Hf₆Se₂S (C2/m, No. 12); ML-r²SCAN; plasma frequency 2.79 eV
Ca₁₈LaMg₉In₂ (P3m1, No. 156); ML-r²SCAN; plasma frequency 1.77 eV
La₂ScHfPt₂ (Ibam, No. 72); ML-r²SCAN; plasma frequency 3.34 eV
CaAu₃Sn (P4/nmm, No. 129); ML-r²SCAN; plasma frequency 4.83 eV
Tb₃CuGa₃ (P3̄, No. 147); ML-r²SCAN; plasma frequency 2.36 eV
CaRhPdP₂ (I4̄m2, No. 119); ML-r²SCAN; plasma frequency 3.90 eV
W₃NiSe₂ (Pmc2₁, No. 26); ML-r²SCAN; plasma frequency 1.66 eV
Y2In4GaSn (P4); ML-r²SCAN; plasma frequency 5.39 eV
MoRu (Pm3̄m, No. 221); ML-r²SCAN; plasma frequency 7.64 eV
K₂Zn₅As₄Ir₈Au₅ (P4/mmm, No. 123); ML-r²SCAN; plasma frequency 3.57 eV
CaIr₂Fe₂P (P4/mmm, No. 123); ML-r²SCAN; plasma frequency 2.73 eV
Sr₃Pt₄In₇ (C2/m, No. 12); ML-r²SCAN; plasma frequency 3.65 eV
Hf₁₉Al₉PdC₆ (P4/mmm, No. 123); ML-r²SCAN; plasma frequency 2.11 eV
GaAg₉Zn₃ (C2/m, No. 12); ML-r²SCAN; plasma frequency 6.83 eV
Ag₆ZnGa₅ (P4/mbm, No. 127); ML-r2SCAN, from the Fermi surface; mean plasma frequency 7.44 eV
ZnFe3Au4 (I4/mmm); ML-r2SCAN, from the Fermi surface; mean plasma frequency 5.78 eV
Mo₆VRh (I4/mmm, No. 139); ML-r²SCAN; plasma frequency 4.97 eV
CaHo₂CoC (P4/mmm, No. 123); ML-r²SCAN; plasma frequency 2.47 eV
Ag₅SOF (Cm, No. 8); ML-r²SCAN; plasma frequency 0.87 eV
Hf₂Fe₃GeAs₂P₆ (P3m1, No. 156); ML-r²SCAN; plasma frequency 2.43 eV
ordered Hf₀.₂₅Zr₀.₇₅W₂ (R3m, No. 160); ML-r²SCAN; plasma frequency 4.62 eV
ZnGa4Bi (C2/m); ML-r²SCAN; plasma frequency 6.50 eV
La₁₂Al₈Sn₉Ir₃Pd₉ (Amm2, No. 38); ML-r²SCAN; plasma frequency 2.12 eV
AgY4Ni3 (R-3m); ML-r2SCAN, from the Fermi surface; mean plasma frequency 4.95 eV
Zr₃TiC₂Se₂ (P3m1, No. 156); ML-r²SCAN; plasma frequency 2.69 eV
Ba₂Sr₂MgSb₃O₁₂ (Pmm2, No. 25); ML-r2SCAN+U; plasma frequency 2.57 eV
MgCu₁₂Au₃ (P4/mmm, No. 123); ML-r²SCAN; plasma frequency 7.21 eV
Sr₄AsSe₂ (I4/mmm, No. 139); ML-r2SCAN+rVV10; plasma frequency 1.83 eV
Mn₂Zn₃CrCo₆ (R3̄m, No. 166); ML-r²SCAN; plasma frequency 2.87 eV
HfPd2Ru (P4/mmm); ML-r²SCAN; plasma frequency 4.97 eV
LaPt2In2 (P21/m); ML-r²SCAN; plasma frequency 3.88 eV
ordered TiTe₁.₅Se₀.₅ (Pm, No. 6); ML-r2SCAN+rVV10; plasma frequency 2.08 eV